Within ML-r2SCAN+rVV10, Pm-3m Pd3Sn(100) on Pmc21 InGaN2(100) [wurtzite (11-20)] (remark: this method failed a lab check) is found to have a work of separation of 2.54 J m-2. Within ML-r2SCAN+rVV10, a film of tetragonal K2MgH4 (001) on cubic La2O3 (110) (remark: this method failed a lab check) is found to have a work of separation of 0.56 J m-2. P-3m1 TiSe2(0001) on Pm-3m SrMg(110) was studied in ML-r2SCAN+rVV10 (remark: this method failed a lab check), where its work of separation equals 1.64 J m-2. Within ML-r2SCAN+rVV10, a film of face-centered cubic Al (111) on orthorhombic FeAl3Si2 (110) (remark: this method failed a lab check) is found to have a work of separation of 1.96 J m-2.